# Neural-network predictions for known or invented materials (not first-principles results)

| formula | method | remark | material density [g/cm³] |
|---|---|---|---|
| melt-quenched amorphous Zn0.81In0.19O1.095 | ML-r2SCAN+rVV10 | a learned potential made the glass | 5.87 |